Estimates, from a fitted model

For each compound: ML-estimated bandgap [eV]; ML-estimated bulk modulus B [GPa]
BiCl0.7I0.3, 0.34, 23.1
Ga2Mo3O12, 3.86, 35.8
Cmce Li0.1P0.9, 1.49, 28.3
Fe2Sr3CrO9, 1.36, 146
LiGaSiPdS5, 2.36, 40.1
Na3Nb9(SeO8)4, 3.39, 70
Fm-3m PbSe0.2Te0.8, 0.24, 43.1
Li0.0532Ga0.635Cu0.6118Ge0.36S2, 2.47, 59
Er2Sn1.6Pt0.4O7, 3.23, 193
K2W2SeO6, 2.36, 30.8
C2/m K0.25Rb1.75GeS3, 3.03, 18.6
CaCuScS2.7Se0.3, 2.02, 69
RbPrO2, 4.42, 75
K6PS5Cl, 3.35, 19.6
Ba7Nb4SnO15, 2.59, 98
CuSm(PS3)2, 2.25, 38.9
GeS0.08Se0.92, 1.21, 36.1
I-42d AgAl0.47In0.53Se2, 1.84, 49.8
Li2.9Fe0.1N, 1.92, 51
P-3 CdSn2(CN)6, 4.29, 14.3
Sr0.05Ba2.95FeSe4Cl, 1.33, 37.6
O3Cl2, 3.66, 12.1
BeAgVO4, 2.47, 86
TlCr5Te2Se8S4, 0.78, 39.6